Rough figures, taken from calculations and perturbed at random

ZnO, Cu on the Zn site complexed with N on the O site by approximate HSE06 => charge-state transition level (3+/2+) referenced to the VBM 0.18 eV
CaF2 (space group Fm-3m, No. 225), Y on the Ca site by approximate HSE06 (remark: the host may rearrange around Y_Ca(-1)) => charge-state transition level (+/−) referenced to the VBM 9.03 eV
monoclinic Ga2O3, Ca on the Ga site complexed with Ge on the Ga site by approximate HSE06 => association energy (Ca_Ga^0 + Ge_Ga^+ → (Ca_Ga-Ge_Ga)^+, positive = bound) 0.2 eV
GaAs, Mg on the Ga site complexed with O on the As site by approximate HSE06 => association energy (neutral pair from neutral constituents, positive = bound) 2.54 eV
zircon-type HfSiO4, diffusion of interstitial Pt, net charge 0 by approximate HSE06 => migration barrier height along [0 0 1] 0.79 eV
Si, substitutional In complexed with substitutional Se by approximate HSE06 => charge-state transition level (+/0) referenced to the VBM 1.15 eV
anatase TiO2 (space group I4_1/amd, No. 141), F on the O site complexed with Mg on the Ti site by approximate HSE06 (remark: the host may rearrange around F_O–Mg_Ti(+1)) => charge-state transition level (+/−) under the CBM 2.55 eV
C-type Y2O3, O vacancy complexed with the Y vacancy by approximate HSE06 (remark: the host may rearrange around v_O–v_Y(+2)) => association energy (V_O^2+ + V_Y^0 → (V_O-V_Y)^2+, positive = bound) 1.17 eV
m-HfO2, Sc on the Hf site complexed with H in an interstitial position by approximate HSE06 => association energy (Sc_Hf^0 + H_i^+ → (Sc_Hf-H_i)^+, positive = bound) 0.39 eV
corundum (Al2O3), F on the O site complexed with Ti on the Al site by approximate HSE06 => charge-state transition level (2+/+) referenced to the VBM 2.97 eV
ZnTe, Al on the Zn site complexed with the Te vacancy by approximate HSE06 (remark: the host may rearrange around Al_Zn–v_Te(-1); Al_Zn–v_Te can rearrange into a lower defect; v_Te can rearrange into a lower defect) => association energy (Al_Zn^+ + V_Te^0 + 2 e⁻ → (Al_Zn-V_Te)^-, positive = bound) 1.64 eV
MgO, F on the O site complexed with H in an interstitial position by approximate HSE06 => association energy (neutral pair from neutral constituents, positive = bound) 3.92 eV
Ge, substitutional As complexed with substitutional C by approximate HSE06 => association energy (Fermi level at the conduction band minimum, positive = bound) 0.59 eV
monoclinic ZrO2 (space group P2_1/c, No. 14), Nb on the Zr site complexed with F in an interstitial position by approximate HSE06 (remark: Nb_Zr–F_i can rearrange into a lower defect; the host may rearrange around F_i(0); F_i can rearrange into a lower defect) => association energy (neutral pair from neutral constituents, positive = bound) 2.5 eV
InP, N on the P site complexed with antisite P on the In sublattice by approximate HSE06 => association energy (N_P^0 + P_In^0 → (N_P-P_In)^0, positive = bound) 0.48 eV
hexagonal La2O3 (space group P-3m1), Si on La's site next to Zr on La's site by approximate HSE06 (remark: the host may rearrange around Si_La–Zr_La(0); a level of Zr_La(0) may be missing) => association energy (neutral pair from neutral constituents, positive = bound) 0.94 eV
beta-Si3N4 (space group P6_3/m, No. 176), Al on the Si site complexed with O in an interstitial position by approximate HSE06 => charge-state transition level (+/0) referenced to the VBM -0.3 eV
AlN, Zr on the Al site complexed with the N vacancy by approximate HSE06 => charge-state transition level (2+/+) referenced to the VBM 2.45 eV
HfZrO4 (space group Pc), Al on Zr's site next to C on O's site, an ordered alloy by approximate HSE06 => charge-state transition level (0/3−) referenced to the VBM 4.04 eV
CdTe, Cd-vacancy-assisted migration of Cd-site Al, singly negative by approximate r2SCAN => 3D migration barrier 1.55 eV
InGaZnO4 (space group P2/m, No. 10), N on the O site complexed with H in an interstitial position, ordered alloy by approximate HSE06 (remark: N_O–H_i(+5) may not be converged; N_O(+4) may not be converged) => association energy (N_O^4+ + H_i^+ → (N_O-H_i)^5+, positive = bound) -1.12 eV
wurtzite GaN (space group P63mc), Al on Ga's site next to Sn on Ga's site by approximate HSE06 => association energy (neutral pair from neutral constituents, positive = bound) -0.01 eV
2H-WSe2 (space group P6_3/mmc, No. 194), Nb on the W site complexed with the W vacancy by approximate HSE06 => association energy (Nb_W^- + V_W^- → (Nb_W-V_W)^2-, positive = bound) -0.2 eV
α-quartz SiO2 (space group P3221), Al on Si's site next to Ge on Si's site by approximate HSE06 => association energy (Al_Si^- + Ge_Si^0 → (Al_Si-Ge_Si)^-, positive = bound) 0.07 eV
Si2N2O (space group Cmc21), N on O's site next to interstitial H by approximate HSE06 => association energy (N_O^0 + H_i^+ → (N_O-H_i)^+, positive = bound) 0.84 eV
4H-SiC, S on the C site complexed with S on the C site by approximate HSE06 (remark: S_C–S_C(+4) may not be converged) => association energy (S_C^2+ + S_C^2+ → (S_C-S_C)^4+, positive = bound) -1.97 eV
h-BN (space group P63/mmc), B on N's site next to Si on B's site by approximate HSE06 => association energy (neutral pair from neutral constituents, positive = bound) 1.69 eV
tetragonal rutile SnO2, Sb on the Sn site complexed with Zn on the Sn site by approximate HSE06 => association energy (Sb_Sn^+ + Zn_Sn^2- → (Sb_Sn-Zn_Sn)^-, positive = bound) 1.12 eV
cubic BAs (space group F-43m, No. 216), Be on the B site complexed with the B vacancy by approximate HSE06 => charge-state transition level (2−/3−) referenced to the VBM 1.52 eV